Approximate values from a learned model:

Formula, Theory, Interface energy [J/m²]
Ba on GaN(10-10), ML-r2SCAN meta-GGA, 0.48
NiZn/O-terminated diamond(110), ML-r2SCAN meta-GGA, 0.95
Nb₃Sn/AlN(0001̄), ML-r2SCAN meta-GGA, 2.12
ZrNi on Ge(001), ML-r2SCAN meta-GGA, -0.09
"ZrNi2Ga on Si(111), with segregated Sb", ML-r2SCAN meta-GGA, 0.06
Zn/InP(100), ML-r2SCAN meta-GGA, 0.50
Sn on InAlP2(110), ML-r2SCAN meta-GGA, 0.48
Ta5Si3 on diamond(111), ML-r2SCAN meta-GGA, 3.67
TiB/H-terminated diamond(100), ML-r2SCAN meta-GGA, 3.02
Gd3Si5 on GaN(10-10), ML-r2SCAN meta-GGA, 0.49
Zr₃Ga₂/InP(110), ML-r2SCAN meta-GGA, -0.64
MoNi₃/CdS(0001), ML-r2SCAN meta-GGA, 0.94
Bi/In₂AsP(110), ML-r2SCAN meta-GGA, 0.53
Ni₅Ga₃/AlP(110), ML-r2SCAN meta-GGA, 1.02
ZrVSi on ZnTe(001), ML-r2SCAN meta-GGA, 0.32
"VNi₃/Si(100), with segregated Se", ML-r2SCAN meta-GGA, 0.16
ScAl₃/CdSe(0001̄), ML-r2SCAN meta-GGA, -0.25
ScNiGa₂/GaN(0001), ML-r2SCAN meta-GGA, 0.52
SrSi on Ge(111), ML-r2SCAN meta-GGA, -0.11
NbGe₂/ZnO(0001̄), ML-r2SCAN meta-GGA, 1.12
Cu/GaAs(100), ML-r2SCAN meta-GGA, 1.19
RuB2 on AlP(001), ML-r2SCAN meta-GGA, 1.56
ScAg/Ga₂AsSb(001), ML-r2SCAN meta-GGA, -0.85
YGa₆/GaN(101̄0), ML-r2SCAN meta-GGA, 0.81